Estimates from a network trained on simulations for materials that may not exist:

a-GaGeAsSbS (atomic ratio Ga:Ge:As:Sb:S = 23:14:17:33:13) / an ML model of a learned potential / specific mass: 5.08 g cm⁻³
a-Si–Ta–Al–O–N (20.6 at.% Si, 11.9 at.% Ta, 3.6 at.% Al, 38.3 at.% O and 25.5 at.% N) / an ML model of a learned potential / specific mass: 4.64 g cm⁻³
a-GeSiSe (atomic ratio Ge:Si:Se = 28:7:65) / an ML model of a learned potential / specific mass: 3.85 g cm⁻³
a-SiAsTe (atomic ratio Si:As:Te = 10:31:59) / an ML model of a learned potential / specific mass: 5.06 g cm⁻³